Estimates for ideal, clean interfaces

When a hexagonal HfB2(11-20)/tetragonal CuGaSe2(103) junction is calculated with ML-r2SCAN+rVV10 (remark: this method failed a lab check: work of separation), the interfacial work of separation is 1.93 J m-2.